Estimates for ideal, clean interfaces

When a film of orthorhombic SrZrO3(010) on Sr3P4(100) is calculated with ML-estimated r²SCAN+rVV10, the work of interfacial separation is 0.92 J/m².
We ran ML-estimated r²SCAN+rVV10 on a film of Ni3Si(110) on InF3(01-12) (remark: this method failed a lab check: work of separation) and found that its work of interfacial separation is 1.42 J/m².
When a film of ZrTe(11-20) on Ta(100) is calculated with ML-estimated r²SCAN+rVV10, the work of interfacial separation is 2.66 J/m².
We ran ML-estimated r²SCAN+rVV10 on a film of PtIn2(111) on Cu2S(102) (remark: this method failed a lab check: work of separation) and found that its work of interfacial separation is 1.07 J/m².
When a film of IrO2(100) on Ge(110) is calculated with ML-estimated r²SCAN+rVV10 (remark: this method failed a lab check: work of separation), the work of interfacial separation is 2.49 J/m².
We ran ML-estimated r²SCAN+rVV10 on a film of Ta(110) on SnTe(100) (remark: this method failed a lab check: work of separation) and found that its work of interfacial separation is 2.93 J/m².
When a film of Sn(110) on NbSi2(0001) is calculated with ML-estimated r²SCAN+rVV10, the work of interfacial separation is 1.97 J/m².
When a film of V5Si3(100) on In(001) is calculated with ML-estimated r²SCAN+rVV10, the work of interfacial separation is 2.94 J/m².